These calculated values have been blurred a little, so none is exact

| Crystal | Space group | Case | Functional | Remark | Result |
|---|---|---|---|---|---|
| 4H-SiC | - | first-neighbour pair formed by one C atom in an interstitial position and one Cl atom in place of a host C atom | approximate HSE06 | Cl_C–C_i(+1) has rearranged away from the named sites | binding energy of the complex formed via Cl_C(+1) + C_i(0) → Cl_C–C_i(+1) 4.64 eV |
| monoclinic HfO2 | P21/c | Mg_Hf substitutional defect with Sr on the Hf sublattice as its nearest neighbour | approximate HSE06 | the host may rearrange around Mg_Hf–Sr_Hf(0); the host may rearrange around Sr_Hf(0) | binding energy (positive if they attract) (Mg_Hf(0) + Sr_Hf(0) → Mg_Hf–Sr_Hf(0)) 1.46 eV |